ML estimates for known or invented materials (not simulated directly):

With ML-r²SCAN+rVV10, we obtain for rhombohedral BaNiF6(11-20) on tetragonal MgF2(110) an interface dipole potential of -0.82 eV.